Surrogate-model predictions for possibly hypothetical materials.

ML-r2SCAN+U predicts that the bismuth vanadium iron oxide BiV$_{2}$FeO$_{6}$ (space group R$\bar{3}$) (calculated at 300 K) has an isotopically pure lattice thermal conductivity of 4.2 W/(m K).